These calculated values have been blurred a little, so none is exact

approximate HSE06 predicts that the nearest-neighbour configuration of S on the O sublattice and F at a site normally held by O in m-HfO2 (remark: a level of F_O–S_O may be missing) has a binding energy (positive if they attract) (F_O(+1) + S_O(+2) → F_O–S_O(+3)) of 0.34 eV. approximate HSE06 predicts that a nearest-neighbor pair of silicon replacing a boron atom and a carbon atom occupying a nitrogen site in BN (F-43m) has a binding energy (Fermi level at the valence band's top) of -0.61 eV. approximate HSE06 predicts that Cl on C's site next to Ti on Si's site in 4H-SiC has a binding energy (positive if they attract) (Cl_C(+1) + Ti_Si(0) → Cl_C–Ti_Si(+1)) of 1.24 eV.